Estimates for ideal, clean interfaces

{"formula": "Ta2N (0001) [P-31m] with a CoSi (111) [P213] overlayer", "xc": "ML-r2SCAN+rVV10", "work of separation [J/m²]": 5.34}
{"formula": "Bi2Se3 (0001) [R-3m] with an IrSi (011) [Pnma] overlayer", "xc": "ML-r2SCAN+rVV10", "remark": "this method failed a lab check: work of separation", "work of separation [J/m²]": 0.64}
{"formula": "VH2 (111) [Fm-3m] with a PrPt2 (110) [Fd-3m] overlayer", "xc": "ML-r2SCAN+rVV10", "work of separation [J/m²]": 2.39}
{"formula": "P63/mmc Ta2GaC(0001) on C2/c CaAl4O7(100)", "xc": "ML-r2SCAN+rVV10", "remark": "this method failed a lab check: work of separation", "work of separation [J/m²]": 2.05}
{"formula": "Ti (0001) on top of NaF (001) (rock salt type)", "xc": "ML-r2SCAN+rVV10", "remark": "this method failed a lab check: a work of adhesion's change between two substrates", "work of separation [J/m²]": 0.62}
{"formula": "CsCl (100) [Pm-3m] with a W (100) [Im-3m] overlayer", "xc": "ML-r2SCAN+rVV10", "remark": "this method failed a lab check: work of separation", "work of separation [J/m²]": 0.79}
{"formula": "ZnSe (100) [F-43m] with a Ta2Si (211) [I4/mcm] overlayer", "xc": "ML-r2SCAN+rVV10", "remark": "this method failed a lab check: work of separation", "work of separation [J/m²]": 1.82}
{"formula": "Mo2C (010) [Pbcn] with a NiAs (10-10) [P63/mmc] overlayer", "xc": "ML-r2SCAN+rVV10", "work of separation [J/m²]": 2.76}
{"formula": "Bi (01-12) [R-3m] with a Rh2P (111) [Fm-3m] overlayer", "xc": "ML-r2SCAN+rVV10", "work of separation [J/m²]": 1.76}
{"formula": "Ba2ZnAs2 (110) [Ibam] with a Zr2InN (10-10) [P63/mmc] overlayer", "xc": "ML-r2SCAN+rVV10", "remark": "this method failed a lab check: work of separation", "work of separation [J/m²]": 0.69}
{"formula": "ThSe2 (101) [Pnma] with a TaS2 (0001) [P63/mmc] overlayer", "xc": "ML-r2SCAN+rVV10", "remark": "this method failed a lab check: work of separation", "work of separation [J/m²]": 0.29}
{"formula": "ScNi2 (111) [Fd-3m] with a Zn (0001) [P63/mmc] overlayer", "xc": "ML-r2SCAN+rVV10", "work of separation [J/m²]": 3.02}
{"formula": "Fm-3m RbH(110) on Pnma LaInO3(100)", "xc": "ML-r2SCAN+rVV10", "work of separation [J/m²]": 0.93}
{"formula": "P42/mmc PtS(110) on I-42d CuBSe2(101)", "xc": "ML-r2SCAN+rVV10", "work of separation [J/m²]": 1.46}
{"formula": "CsBr (110) [Pm-3m] with a CdZnTe2 (001) [P-4m2] [zincblende (100)] overlayer", "xc": "ML-r2SCAN+rVV10", "work of separation [J/m²]": 0.36}
{"formula": "Al3Sc(111) on LiGaO2(010) (β-NaFeO2 structure)", "xc": "ML-r2SCAN+rVV10", "remark": "this method failed a lab check: a work of adhesion's change between two substrates", "work of separation [J/m²]": 1.78}
{"formula": "Ag (001) on top of AlF3 (01−12) (rhombohedral trifluoride type)", "xc": "ML-r2SCAN+rVV10", "remark": "this method failed a lab check: a work of adhesion's change between two substrates", "work of separation [J/m²]": 0.33}
{"formula": "TbHg (111) [Pm-3m] with a WC (10-10) [P-6m2] overlayer", "xc": "ML-r2SCAN+rVV10", "work of separation [J/m²]": 3.42}
{"formula": "ScB2 (0001) [P6/mmm] with a NbPd3 (112) [I4/mmm] overlayer", "xc": "ML-r2SCAN+rVV10", "work of separation [J/m²]": 4.91}
{"formula": "SiO2 (001) [I-42d] with a ZrSiSe (001) [P4/nmm] overlayer", "xc": "ML-r2SCAN+rVV10", "remark": "this method failed a lab check: work of separation", "work of separation [J/m²]": 0.86}
{"formula": "P6/mmm NdGa2(10-11) on R-3m B13C2(01-12)", "xc": "ML-r2SCAN+rVV10", "work of separation [J/m²]": 3.08}
{"formula": "MoO2 (10-1) [P21/c] with a Pd3S (001) [Cmcm] overlayer", "xc": "ML-r2SCAN+rVV10", "work of separation [J/m²]": 1.11}
{"formula": "VFeSb (110) [F-43m] with a CsPbCl3 (110) [Pm-3m] overlayer", "xc": "ML-r2SCAN+rVV10", "work of separation [J/m²]": 1.14}
{"formula": "CaPdF6 (10-11) [R-3] with an Au (111) [Fm-3m] overlayer", "xc": "ML-r2SCAN+rVV10", "remark": "this method failed a lab check: work of separation", "work of separation [J/m²]": 0.96}
{"formula": "MoO2 (010) [P21/c] with an YMg (111) [Pm-3m] overlayer", "xc": "ML-r2SCAN+rVV10", "work of separation [J/m²]": 3.83}
{"formula": "MgAu (111) [Pm-3m] with a Mo3Si (111) [Pm-3n] overlayer", "xc": "ML-r2SCAN+rVV10", "work of separation [J/m²]": 2.86}
{"formula": "P-62m Pt2Ge(10-10) on I41/amd LuPO4(100)", "xc": "ML-r2SCAN+rVV10", "remark": "this method failed a lab check: work of separation", "work of separation [J/m²]": 0.6}
{"formula": "ScSb (100) [Fm-3m] with an YGe3 (010) [Cmcm] overlayer", "xc": "ML-r2SCAN+rVV10", "work of separation [J/m²]": 1.46}
{"formula": "PbTiO3 (210) [P4mm] with a Hf5Al3N (10-10) [P63/mcm] overlayer", "xc": "ML-r2SCAN+rVV10", "remark": "this method failed a lab check: work of separation", "work of separation [J/m²]": 2.27}
{"formula": "In (101) [I4/mmm] with a WC (10-10) [P-6m2] overlayer", "xc": "ML-r2SCAN+rVV10", "work of separation [J/m²]": 1.86}
{"formula": "TlInSe2 (211) [I4/mcm] with a MgO (100) [Fm-3m] overlayer", "xc": "ML-r2SCAN+rVV10", "work of separation [J/m²]": 0.5}
{"formula": "I4/mcm Co2B(110) on Pmmn Cu3Sn(001)", "xc": "ML-r2SCAN+rVV10", "work of separation [J/m²]": 3.4}